Estimates for ideal, clean interfaces

Crystal; Method; Remark; Work of separation [J/m²]
LuPd(100) on top of TaC(100); ML-r²SCAN+rVV10; -; 2.65
NbO(100) on top of AuSn₄(010); ML-r²SCAN+rVV10; -; 2.06
HfSi(001) on top of Sr₂Si(100); ML-r²SCAN+rVV10; this method failed a lab check: work of separation; 1.17
RuB₂(001) on top of Ac(111); ML-r²SCAN+rVV10; -; 3.15
tetragonal MoO₂(100) on top of Rb₂HgO₂(101); ML-r²SCAN+rVV10; this method failed a lab check: work of separation; 0.37
NbO(100) on top of TaRu(111); ML-r²SCAN+rVV10; -; 4.22
Na(110) on C40-structured NbSi₂(0001); ML-r²SCAN+rVV10; this method has passed no lab check, and failed one on pairs that react; 1.2
MnPt(001) on top of Au(110); ML-r²SCAN+rVV10; -; 3.44
Hf(0001) on top of NbTe₂(201̄); ML-r²SCAN+rVV10; -; 2.09
cubic PbTiO₃(110) on top of NaRhO₂(0001); ML-r²SCAN+rVV10; -; 1.03
Fm-3m Pt(111) on R-3 Ba2BiSbO6(10-11); ML-r²SCAN+rVV10; this method failed a lab check: work of separation; 0.96
Nb(110) on scheelite-structured HfGeO₄(112); ML-r²SCAN+rVV10; this method failed a lab check: a work of adhesion's change between two substrates; 3.09
ZrTe(101̄0) on top of Ti₅Si₃(0001); ML-r²SCAN+rVV10; -; 1.61
BeTe(110) on top of Cu₂GeSe₃(010); ML-r²SCAN+rVV10; -; 1.2
AlB₂(101̄1) on top of LaGa₂(101̄2); ML-r²SCAN+rVV10; -; 1.84
In(101) on orthorhombic perovskite-structured YAlO₃(001); ML-r²SCAN+rVV10; this method failed a lab check: a work of adhesion's change between two substrates; 0.77
Pt(111) on top of InS(101); ML-r²SCAN+rVV10; this method failed a lab check: work of separation; 1.76
MoB(001) on top of Mo₂N(101); ML-r²SCAN+rVV10; -; 4.99
SrZn₂P₂(0001) on top of SrY₂O₄(001); ML-r²SCAN+rVV10; -; 0.98
LaPb₃(100) on top of AlF₃(011̄2); ML-r²SCAN+rVV10; this method failed a lab check: work of separation; 0.75
LiPb(101̄1) on top of TbMg(100); ML-r²SCAN+rVV10; -; 2.03
NbIr(101) on top of PbBrF(001); ML-r²SCAN+rVV10; this method failed a lab check: work of separation; 0.9
Hf₂Ge(101) on top of Ru₅Si₃(010); ML-r²SCAN+rVV10; -; 4.17
PdCoO₂(0001) on top of ZnSnF₆(112̄0); ML-r²SCAN+rVV10; this method failed a lab check: work of separation; 1.67
Au(001) on orthorhombic perovskite-structured CaZrO₃(001); ML-r²SCAN+rVV10; this method failed a lab check: a work of adhesion's change between two substrates; 0.94
WN(0001) on top of YGa₂(0001); ML-r²SCAN+rVV10; -; 5.47
TbHg(100) on top of Ir(100); ML-r²SCAN+rVV10; -; 4.83
LiCl(100) on top of BaSnF₆(101̄0); ML-r²SCAN+rVV10; -; 0.34
SrTiN₂(001) on top of RbTmS₂(101̄1); ML-r²SCAN+rVV10; -; 0.54
P63/mmc WSe2(0001) on P212121 BaSiO3(001); ML-r²SCAN+rVV10; -; 0.33
ferroelectric orthorhombic ZrO₂(210) on top of InF₃(011̄2); ML-r²SCAN+rVV10; -; 1.53
BaSnF₆(011̄2) on top of Gd₂Ti₂O₇(110); ML-r²SCAN+rVV10; -; 0.89